Estimated by a model fitted to DFT

ML-predicted r2SCAN+rVV10 gives a TiSe(10-10) (P63/mmc)/ZnSiO3(010) (C2/c) junction (remark: this method failed a lab check: work of separation) an ideal work of separation (W_sep) of 0.67 J/m2.